We used a machine-learned model to estimate what the named method would give for every value below; these are not calculations or measurements. Some random noise has been added.

When La on Ge's site next to interstitial Au in zinc-blende SiGe (F-43m, an ordered alloy) is treated with ML-estimated HSE06, the E_bind (isolated defects minus complex) for neutral pair from neutral constituents is 2.39 eV.
Based on ML-estimated HSE06, the attachment energy (one extra neutral interstitial joining a neutral cluster, positive if bound) for the Ti_i defect attached to a vacancy whose nearest neighbours include one Be in diamond-cubic germanium is estimated at 3.1 eV.
Result for the (Sn_{Si}–Fe_{i}) defect complex in diamond cubic Si (Fd-3m), ML-estimated HSE06 level, binding energy (energy cost of separating the pair) for neutral pair from neutral constituents: 0.39 eV.
Next is one F atom in an interstitial position bound to a complex of one vacancy and four Sn on adjoining lattice sites in diamond cubic Si (Fd-3m), where ML-estimated HSE06 puts the capture energy (drop in energy on adding one neutral interstitial to the neutral cluster) at about 1.5 eV.
With ML-estimated HSE06, the binding energy (positive if they attract) (between neutral defects) for a pair made of a Co interstitial defect and a Ca atom occupying a Si lattice site in zinc-blende SiGe (compositionally ordered alloy) is about 1.9 eV.
For the E$_b$ (> 0 is attractive) for neutral defects of Fe on Si's site next to interstitial H in diamond cubic Si (Fd-3m), ML-estimated HSE06 yields 2.1 eV.
Modelling Cd on Si's site next to Nb on Si's site in diamond cubic Si (Fd-3m) with ML-estimated HSE06, one finds that the complex binding energy (neutral pair from neutral constituents, > 0 is attractive) is about 1.4 eV.
The value we adopt for the ML-estimated HSE06 total binding energy (fully separated minus clustered, neutral charge states throughout) of a vacancy decorated with two B and one Se on adjacent substitutional sites in diamond cubic Si is 4.18 eV.
For the vacancy-dopant cluster Mg4V in Si after capturing an interstitial Zn atom (remark: all defects neutral), we find the ML-estimated HSE06 stepwise interstitial binding energy to be 3.05 eV.
Evaluating the binding energy (positive if they attract) (between neutral defects) for the (Nb_i–Pd_i) defect complex in zinc-blende Si0.5Ge0.5 (an ordered alloy) with ML-estimated HSE06 gives about 1.1 eV.
